Estimated by a model fitted to DFT

P-62m Pd2Si(10-10) on I4/m Nb5Se4(110) | ML-estimated r²SCAN+rVV10 | work per unit area to separate the interface into two free surfaces: 1.66 J m-2
Cmcm Y3Ge4(001) on C2/c Cu6Sn5(110) | ML-estimated r²SCAN+rVV10 | work per unit area to separate the interface into two free surfaces: 1.86 J m-2
Pbcn Mo2C(101) on Imm2 Cu2GeTe3(101) | ML-estimated r²SCAN+rVV10 | work per unit area to separate the interface into two free surfaces: 2.88 J m-2
P4/mmm CuAu(101) on Immm RbO(011) | ML-estimated r²SCAN+rVV10 (remark: this method failed a lab check: work of separation) | work per unit area to separate the interface into two free surfaces: 0.6 J m-2
R-3m RbYS2(0001) on R-3m Ba2PCl(01-12) | ML-estimated r²SCAN+rVV10 | work per unit area to separate the interface into two free surfaces: 0.93 J m-2
Im-3m Ra(110) on I4/mcm Ba3SiO5(112) | ML-estimated r²SCAN+rVV10 (remark: this method failed a lab check: work of separation) | work per unit area to separate the interface into two free surfaces: 0.58 J m-2
Mo2N(101) (anti-anatase type)–RuAl(110) interface | ML-estimated r²SCAN+rVV10 (remark: this method has passed no lab check, and failed one on pairs that react) | reversible work per unit area to separate the interface into two free surfaces: 3.98 J m-2
Fm-3m ScB12(111) on Fm-3m Ag(111) | ML-estimated r²SCAN+rVV10 | work per unit area to separate the interface into two free surfaces: 2.35 J m-2
I4/m Zr5Te4(110) on Fm-3m YSb(100) | ML-estimated r²SCAN+rVV10 | work per unit area to separate the interface into two free surfaces: 0.68 J m-2
Im-3m Mo(110) on Fmmm Rb2P3(111) | ML-estimated r²SCAN+rVV10 (remark: this method failed a lab check: work of separation) | work per unit area to separate the interface into two free surfaces: 1.91 J m-2
Pm-3m NbIr3(100) on P4/nmm BaHCl(101) | ML-estimated r²SCAN+rVV10 (remark: this method failed a lab check: work of separation) | work per unit area to separate the interface into two free surfaces: 1.49 J m-2
Pm-3m ZrRu(100) on P6_422 TaSi2(0001) | ML-estimated r²SCAN+rVV10 | work per unit area to separate the interface into two free surfaces: 4.89 J m-2
P-6m2 ZrTe(10-10) on P4_2/nmc Zn3P2(100) | ML-estimated r²SCAN+rVV10 (remark: this method failed a lab check: work of separation) | work per unit area to separate the interface into two free surfaces: 0.58 J m-2
P-3m1 Ti2O(10-10) on Pmmn TaNi3(010) | ML-estimated r²SCAN+rVV10 | work per unit area to separate the interface into two free surfaces: 5.26 J m-2
Pm-3m ThRh3(111) on Pn-3m Cu2O(111) | ML-estimated r²SCAN+rVV10 (remark: this method failed a lab check: work of separation) | work per unit area to separate the interface into two free surfaces: 2.76 J m-2
Pnma LaAsTe(101) on I4/mmm Ba2ZrO4(001) | ML-estimated r²SCAN+rVV10 | work per unit area to separate the interface into two free surfaces: 0.85 J m-2